Formula, Theory, Interface dipole barrier [eV]
Pnnm FeP2(010) with a P4_2/mnm GeO2(101) overlayer, ML-r²SCAN+rVV10, 0.48
Fm-3m TiN(100) on P-3m1 SnSe2(0001), ML-r²SCAN+rVV10, -2.65